Estimated by a model fitted to DFT

Crystal	Symmetry	Case	Functional	Remark	Result
monoclinic HfO2	P21/c	Sn_Hf substitutional defect and one P atom in place of a host Hf atom on neighbouring sites	surrogate HSE06	shallow levels aren't counted	transition level below conduction band (+1/-1) 1.66 eV
litharge-type SnO	-	Cr_int with charge +3	ML-HSE06	-	diffusion barrier 0.97 eV
low quartz (SiO2)	-	Cu_Si substitutional defect paired with a single Li interstitial at nearest-neighbour distance	estimated HSE06	-	reaction energy gain for Cu_Si(-1) + Li_i(+1) → Cu_Si–Li_i(0) 1.91 eV
C	Fd-3m	Zn migration by the vacancy mechanism, diamond-cubic, on C's site, paired with a vacancy of C, charge 0	ML-estimated r2SCAN	-	migration enthalpy 8.92 eV